These calculated values have been blurred a little, so none is exact.

System: P on Si's site next to interstitial Ni in diamond cubic Si (Fd-3m); functional: approximate HSE; binding energy (positive if they attract) (P_Si(+1) + Ni_i(0) → P_Si–Ni_i(+1)): -0.4 eV.
With approximate HSE, the binding energy (positive if they attract) (Ti_Mo(0) + v_Mo(0) → Ti_Mo–v_Mo(0)) for the v_Mo-Ti_Mo associate in molybdenite (molybdenum disulfide) (P6_3/mmc, no. 194) is about 1.18 eV.
The approximate HSE value of the binding energy (positive if they attract) (As_Si(+1) + P_Ge(+1) → As_Si–P_Ge(+2)) for As on Si's site next to P on Ge's site in zinc-blende SiGe (F-43m, an ordered alloy) (remark: As_Si–P_Ge(+2) can rearrange into a lower defect; As_Si–P_Ge can rearrange into a lower defect) is about -0.4 eV.
For the Ni_i-Se_Si associate in silicon (Si), the binding energy (positive if they attract) (Se_Si(+1) + Ni_i(0) → Se_Si–Ni_i(+1)) expected from approximate HSE is 0.3 eV.
Evaluating the binding energy (positive if they attract) (Sc_Ga(0) + F_i(-1) → Sc_Ga–F_i(-1)) for the F_i-Sc_Ga associate in gallium nitride (GaN) (remark: Sc_Ga–F_i can rearrange into a lower defect; F_i can rearrange into a lower defect) with approximate r²SCAN gives 0.8 eV.
Within approximate HSE, the binding energy (positive if they attract) (Fermi level at mid-gap) for Al on La's site next to Hf on La's site in hexagonal La2O3 (P-3m1) comes to about 0.7 eV.
Estimated binding energy (positive if they attract) (P_Ge(+1) + v_Ge(-1) → P_Ge–v_Ge(0)) for the v_Ge-P_Ge associate in germanium (Ge) (approximate r²SCAN): about 0.6 eV.
The approximate PBE0 data give the binding energy (positive if they attract) (F_O(+1) + La_Hf(0) → F_O–La_Hf(+1)) for the La_Hf-F_O associate in HZO (HfZrO4) (Pc, no. 7, ordered arrangement of the alloy atoms) as 0.36 eV.
Our approximate HSE estimate of the binding energy (positive if they attract) (Fermi level at mid-gap) for the Li_i-Lu_Hf associate in baddeleyite-type hafnium oxide is 0.28 eV.
